Learned estimates of DFT results for possibly hypothetical materials (not simulated directly)

## LuYGaSbO7 [C2/c], neutral O vacancy (V_O), in the oxygen-rich limit
ML-DFT-r2SCAN results
formation energy E_f: 3.99 eV